Learned estimates of DFT results for known or invented materials

ML-revTPSS run on HoNi3Be2 in P6/mmm finished: modulus of rigidity = 89 GPa